Properties predicted by machine learning (not calculations):

Crystal & Theory & Interfacial dipole energy [eV] \\
\hline
tetragonal BiOF(001) on top of rhombohedral Al₂O₃(011̄2), lattice match 3 & ML-r2SCAN+rVV10 & -1.17 \\
Pm-3m LaB6(111) on Fd-3m Si(100) & ML-r2SCAN+rVV10 & -0.95 \\